Machine-learning estimates, not calculations

surrogate HSE06 gives fluorine replacing an oxygen atom paired with a C_i interstitial in monoclinic HfO2 (remark: shallow levels aren't counted) a location of ε(+5/+3) above the valence band edge of 2.54 eV.
estimated r2SCAN gives the +3 state of mobile interstitial Mo in SiC (4H) a long-range migration barrier of 2.49 eV.
ML-predicted HSE06 gives Ti occupying one Zr site directly beside Re on the Zr sublattice in monoclinic ZrO2 in P21/c a binding energy associated with Re_Zr(0) + Ti_Zr(0) → Re_Zr–Ti_Zr(0) of 0.26 eV.
ML-estimated r2SCAN gives P on interstitial sites in charge state +5 in GaN in P63mc (wurtzite) a migration barrier of 2.43 eV.
surrogate HSE06 predicts that I on the O sublattice and Mg substituting for Hf side by side in Hf0.5Zr0.5O2 in hafnia's polar orthorhombic form, with Hf and Zr in alternate (001) planes has an energy gain upon I_O(+3) + Mg_Hf(-2) → I_O–Mg_Hf(+1) of 2.58 eV.
surrogate HSE06 gives substitutional Mo on the Ga site and Li substituting for Ga side by side in monoclinic Ga2O3 a complex binding energy with E_F at the host's own trapped hole's level of -0.25 eV.
ML-estimated HSE06 gives Zr in place of one Al atom beside a Be atom occupying an Al site in θ-Al2O3 in C2/m an association energy for Be_Al(0) + Zr_Al(+1) → Be_Al–Zr_Al(+1) of 0.21 eV.
ML-estimated HSE06 predicts that P on Si's site next to interstitial C in silicon (remark: shallow levels aren't counted) has a ε(+1/0) − E_V of 0.57 eV.
ML-HSE06 predicts that C on Zn's site next to interstitial Fe in B4 ZnO (remark: shallow levels aren't counted) has a ε(+2/+1) referenced to the valence band edge of 1.83 eV.
surrogate HSE06 predicts that substitutional Li on the Si site and a single P atom replacing Si side by side in alpha-quartz SiO2 in P3221 has a E_B (neutral) of 6.31 eV.